* (11-20) trigonal Bi3Dy surface (#156): ML-r²SCAN workfunction 4.10 eV
* (100) tetragonal CuIrRh surface (#129): ML-r²SCAN specific surface energy 2.49 J/m²
* tetragonal Sc2BiSe4 (#126): ML-r2SCAN+rVV10 (remark: without LO-TO splitting) maximum zone-center phonon frequency (no LO-TO splitting) 281 cm⁻¹
* monoclinic silicon monoxide (#11): ML-r2SCAN+D4 lattice contribution to the thermal conductivity at room temperature (directional average, single isotope per element, r2SCAN + BTE) 16.8 W/(m K)
* junction between GaN and InxAl1−xN (x = 0.1875) (substrate: In0.1875Ga0.8125N(0001)): ML-HSE06 + SOC (remark: this method failed a lab check) VBM of GaN relative to In0.1875Al0.8125N 0.33 eV
* junction between PbZrO3 and CaSnO3 (substrate: KNbO3(001)): an ML model of a dielectric-dependent hybrid + SOC (remark: this method failed a lab check) VBM of PbZrO3 relative to CaSnO3 1.54 eV
* hexagonal Li3N (11-20) contacted by tetragonal IrO2 (101): ML-r2SCAN+rVV10 with HSE06 band edges (remark: this method failed a lab check) Schottky barrier Φ_n 1.08 eV
* a-Te0.84S0.16: an ML model of a learned potential mass per unit volume 5.49 g/cm3
* tetragonal ScYTe (#129): ML-r²SCAN intrinsic resistivity at 300 K 56 micro-ohm cm
* (10-10) hexagonal Co3MgC2 surface (#194): ML-RPBE HCOO adsorption energy (RPBE) -2.16 eV
* amorphous aluminum barium silicon oxynitride (Al0.81Ba0.1Si0.09O0.843N0.434): ML-r2SCAN+rVV10 (remark: a learned potential made the glass) elastic modulus (E) 147 GPa
* monoclinic Mg2La4SrBaTe10 (#9): ML-r²SCAN electron band mass 0.92 m0
* amorphous W53B33Fe14: ML-r²SCAN (remark: a learned potential made the glass; the modulus is about 15% above a fully relaxed glass's) elastic modulus (E) 273 GPa
* ScNbW4 (F-43m): ML-r²SCAN predicted energy band gap 0.00 eV
* cubic BaZrO3 (100)/cubic CdF2 (111) interface: ML-r2SCAN+rVV10 (remark: this method failed a lab check) separation work 1.11 J/m²
* 1L TiS3 contacted by Bi (0001): ML-r2SCAN+rVV10 work per unit area to rigidly separate the interface 0.35 J/m²